Compound  Space group  System  Functional  Remark  E_vac − E_VBM [eV]
(110)-oriented monoclinic C7H6AgZn3N4O3S surface  P2_1, #4  from the bulk band edges  ML-r²SCAN+rVV10  -  6.11
(010)-oriented triclinic ScPSe3S surface  P-1, #2  from the bulk band edges  ML-HSE06  -  6.58
(210)-oriented orthorhombic Cs2MoS4 surface  Pnma, #62  from the bulk band edges  ML-r²SCAN+rVV10  -  5.70
(010)-oriented monoclinic LiCdInS3 surface  Cm, #8  from the bulk band edges  ML-HSE06  -  6.76
(131)-oriented orthorhombic GaCrTaO6 surface  Aea2, #41  from the bulk band edges  ML-r2SCAN  -  6.78
(102)-oriented tetragonal BeCdZn2Te4 surface  I-42m, #121  from the bulk band edges  ML-r²SCAN+rVV10  -  5.42
(010)-oriented monoclinic Ba4ZrAs4 surface  P2_1/c, #14  from the bulk band edges  ML-r2SCAN  -  2.99
orthorhombic CoAlO(VO4)  Pnma, #62  (100)-oriented surface, from the bulk band edges  ML-HSE06  -  8.20
CsP  P212121  (100) surface, from the bulk band edges  ML-HSE06  -  1.87
(010)-oriented monoclinic AgAlSe2 surface  P2_1, #4  from the bulk band edges  ML-r²SCAN+rVV10  -  5.95
(110)-oriented Tb2Hf2O7 pyrochlore surface  -  from the bulk band edges  ML-HSE06  4f levels left out  6.23
SbOF  Cc  (010) surface, from the bulk band edges  ML-r²SCAN+rVV10  -  6.30